# A fitted model's guesses (not first-principles results)

1. TlCuTe2 (space group I-42d): ML-DFT (r2SCAN) C33 63 GPa
2. SnCd2BaO5 (space group R-3m): ML-DFT (r2SCAN) C33 195 GPa
3. BaInVF6 (space group P3m1): ML-r²SCAN+U C33 65 GPa
4. Y4InGe3 (space group Pmm2): ML-DFT (r2SCAN) C33 174 GPa
5. Sr3GaP3 (space group Pnma): ML-r²SCAN+rVV10 and r²SCAN C33 84 GPa
6. CrZnTi3MgSe8 (space group R-3m): ML-DFT (r2SCAN) C33 112 GPa
7. MnCaTeO6 (space group P-6m2): ML-r²SCAN+U C33 132 GPa
8. Ta2Na3Tl3S8 (space group C2/c): ML-r²SCAN+rVV10 C33 38 GPa